Machine-learning estimates, not calculations

film of P21/c BaO2H2(001) on Pnma YCuS2(001) / ML-predicted r²SCAN+rVV10 / work of separation 0.58 J/m^2
film of Im-3m Mo(100) on Pm-3m ScF3(110) / ML-predicted r²SCAN+rVV10 (remark: this method failed a lab check: work of separation) / work of separation 1 J/m^2
film of Pm-3m YbHg(110) on Pnma TcP3(100) / ML-predicted r²SCAN+rVV10 (remark: this method failed a lab check: work of separation) / work of separation 2.11 J/m^2
Fm-3m Au(100) on Pm-3n Cr3Si(100) / ML-predicted r²SCAN+rVV10 / work of separation 3.02 J/m^2
interface between TiN(001) and Al-terminated γ-LiAlO2-type LiAlO2(101) / ML-predicted r²SCAN+rVV10 (remark: this method failed a lab check: a work of adhesion's change between two substrates) / work of separation 1.24 J/m^2
film of Ibam V6Si5(110) on I4/mmm Sr4As2O(101) / ML-predicted r²SCAN+rVV10 (remark: this method failed a lab check: work of separation) / work of separation 1.68 J/m^2
film of I4/mmm TaNi2(110) on P63/mcm Hf5Si3(0001) / ML-predicted r²SCAN+rVV10 / work of separation 4.43 J/m^2
film of P63/mmc Re(10-10) on I4/mmm TiGa3(101) / ML-predicted r²SCAN+rVV10 / work of separation 4.19 J/m^2
interface between AgMg(110) and ZrO2(101) (tetragonal zirconia type) / ML-predicted r²SCAN+rVV10 (remark: this method failed a lab check: a work of adhesion's change between two substrates) / work of separation 0.96 J/m^2
film of Fm-3m Al(110) on Fm-3m Co2FeSi(111) / ML-predicted r²SCAN+rVV10 / work of separation 4.19 J/m^2
Pm-3m ScAl3(110) on P21/m TaSe3(10-2) / ML-predicted r²SCAN+rVV10 / work of separation 1.52 J/m^2
film of Pnma Cr3C2(101) on Pm-3m YPt3(100) / ML-predicted r²SCAN+rVV10 / work of separation 4.28 J/m^2
film of R-3 CaPtF6(01-12) on P-3m1 BaMg2Bi2(0001) / ML-predicted r²SCAN+rVV10 / work of separation 1.08 J/m^2
interface between TiAl(101) and N-terminated TaN(11−21) (ε-TaN type) / ML-predicted r²SCAN+rVV10 (remark: this method has passed no lab check, and failed one on pairs that react) / work of separation 3.46 J/m^2
P63/mmc Nb2GaC(0001) on R32 Ni3S2(10-11) / ML-predicted r²SCAN+rVV10 / work of separation 3.53 J/m^2
film of Fd-3m LaRu2(110) on P2/c InTaO4(110) / ML-predicted r²SCAN+rVV10 (remark: this method failed a lab check: work of separation) / work of separation 2.65 J/m^2
film of Imm2 Cu2SnTe3(010) on Pm-3m ScAl3(100) / ML-predicted r²SCAN+rVV10 / work of separation 1.26 J/m^2
film of Pm-3m ThRh3(100) on Pm-3m Pd3Sn(111) / ML-predicted r²SCAN+rVV10 / work of separation 3.38 J/m^2
film of P-6m2 TaN(10-10) on P4/mmm TaRu(110) / ML-predicted r²SCAN+rVV10 / work of separation 3.76 J/m^2
film of Fd-3m YPt2(111) on Fm-3m Rb2Se(111) / ML-predicted r²SCAN+rVV10 (remark: this method failed a lab check: work of separation) / work of separation 1.19 J/m^2
film of Cmcm ZrSi(111) on I4/mmm Gd2BiO2(103) / ML-predicted r²SCAN+rVV10 / work of separation 1.52 J/m^2
film of I4/mmm SrGa4(101) on P6/mmm TiB2(0001) / ML-predicted r²SCAN+rVV10 / work of separation 3.87 J/m^2
I4/mmm In(101) on Cmcm YGe(111) / ML-predicted r²SCAN+rVV10 / work of separation 1.3 J/m^2
interface between Ir(001) and zircon-type YPO4(100) / ML-predicted r²SCAN+rVV10 (remark: this method failed a lab check: a work of adhesion's change between two substrates) / work of separation 0.97 J/m^2
film of Pm-3m Ba3SnO(110) on Pnnm FeP2(001) / ML-predicted r²SCAN+rVV10 (remark: this method failed a lab check: work of separation) / work of separation 1.43 J/m^2
film of I41/amd TiO2(112) on I-42d ZnGeP2(100) / ML-predicted r²SCAN+rVV10 / work of separation 0.86 J/m^2
film of Pm-3m SrMg(111) on Pm-3m BaSnO3(110) / ML-predicted r²SCAN+rVV10 (remark: this method failed a lab check: work of separation) / work of separation 2.46 J/m^2
film of I4/mcm Co2B(110) on Cmcm VB(010) / ML-predicted r²SCAN+rVV10 / work of separation 5.92 J/m^2
film of Im-3 CoSb3(110) on F-43m ThNiSn(110) / ML-predicted r²SCAN+rVV10 / work of separation 2.29 J/m^2
interface between CuZn(110) and C-terminated tungsten carbide-type WC(0001) / ML-predicted r²SCAN+rVV10 (remark: this method has passed no lab check, and failed one on pairs that react) / work of separation 4.02 J/m^2
P42/mnm CrO2(100) on R-3m LiPb(10-11) / ML-predicted r²SCAN+rVV10 / work of separation 2.35 J/m^2
film of Fm-3m K2PdCl6(111) on R-3m CdCl2(0001) / ML-predicted r²SCAN+rVV10 / work of separation 0.21 J/m^2